compound; space group; functional; remark; highest phonon wavenumber at q = 0 (without LO–TO splitting) [cm⁻¹]
SrCuScSe3; P21/m, No. 11; ML-DFT-r2SCAN; without LO-TO splitting; 255